ML-PBE0 gives Ga2GeO5 (P-6) a predicted band-gap energy of 5.1 eV.

ML-r2SCAN gives Ag11Sb (C2/m) an unscreened plasma frequency of 5.6 eV.

ML-r2SCAN gives Ti4CuP (P4/mcc, no. 124) a bulk resistivity at room temperature of 69 uOhm cm.

ML-r2SCAN predicts that largely disordered BeIr on amorphous HfO2 with 7 O/nm² between them (remark: a learned potential made the glass) has a work per unit area to separate the interface without relaxation of 3.6 J m⁻².